# A fitted model's guesses for possibly hypothetical materials

junction between β-Al₀.₇₅In₀.₅Ga₀.₇₅O₃ and β-Ga₁.₅Al₀.₅O₃ on β-Al₀.₅Ga₁.₅O₃(2̄01) | an ML model of a dielectric-dependent hybrid with spin–orbit coupling (remark: this method failed a lab check) | ΔEv (β-Al₀.₇₅In₀.₅Ga₀.₇₅O₃ relative to β-Al₀.₅Ga₁.₅O₃): 0.38 eV
junction between SrZrO₃ and NaTaO₃ on K₀.₅Na₀.₅NbO₃(001) | an ML model of a dielectric-dependent hybrid with spin–orbit coupling (remark: this method failed a lab check) | ΔEv (SrZrO₃ relative to NaTaO₃): -0.21 eV
junction between SrTiO₃ and Sr₀.₅Ba₀.₅TiO₃ on NaTaO₃(001) | an ML model of a dielectric-dependent hybrid with spin–orbit coupling (remark: this method failed a lab check) | ΔEv (SrTiO₃ relative to Ba₀.₅Sr₀.₅TiO₃): -0.07 eV
junction between KTaO₃ and Sr₀.₅Pb₀.₅Zr₀.₅Ti₀.₅O₃ on GdScO₃(001) | an ML model of a dielectric-dependent hybrid with spin–orbit coupling (remark: this method failed a lab check) | ΔEv (KTaO₃ relative to Sr₀.₅Pb₀.₅Zr₀.₅Ti₀.₅O₃): -1.11 eV
β-In0.25Ga1.75O3/β-AlIn0.5Ga0.5O3 on β-Al0.75Lu0.5Ga0.75O3(010) | an ML model of a dielectric-dependent hybrid with spin–orbit coupling (remark: this method failed a lab check) | ΔEv (β-In₀.₂₅Ga₁.₇₅O₃ relative to β-AlIn₀.₅Ga₀.₅O₃): 0.02 eV
junction between Na₀.₅K₀.₅SbO₃ and KNbO₃ on CaZrO₃(001) | an ML model of a dielectric-dependent hybrid with spin–orbit coupling (remark: this method failed a lab check) | ΔEv (K₀.₅Na₀.₅SbO₃ relative to KNbO₃): -0.50 eV
junction between β-In₀.₅Al₁.₅O₃ and β-AlGaO₃ on β-Al₀.₅Ga₁.₅O₃(001) | an ML model of a dielectric-dependent hybrid with spin–orbit coupling (remark: this method failed a lab check) | ΔEv (β-Al₁.₅In₀.₅O₃ relative to β-AlGaO₃): -0.07 eV
junction between SrTiO₃ and Na₀.₅K₀.₅NbO₃ on KTaO₃(001) | an ML model of a dielectric-dependent hybrid with spin–orbit coupling (remark: this method failed a lab check) | ΔEv (SrTiO₃ relative to K₀.₅Na₀.₅NbO₃): 0.16 eV